Estimated by a model fitted to DFT

Compound; System; Method; Eb (Fermi energy at the conduction band edge, energy cost of separating the pair) [eV]
baddeleyite-type hafnium oxide; nitrogen–cobalt defect pair (N_O–Co_i); ML-predicted DFT-HSE06; 0.1